ML-r2SCAN+rVV10, without spin-orbit coupling, averaged at 300 K, over all directions predicts that Cd4MnTeSe4 [I-4] has a mean hole effective mass mh* of 1.03 m₀.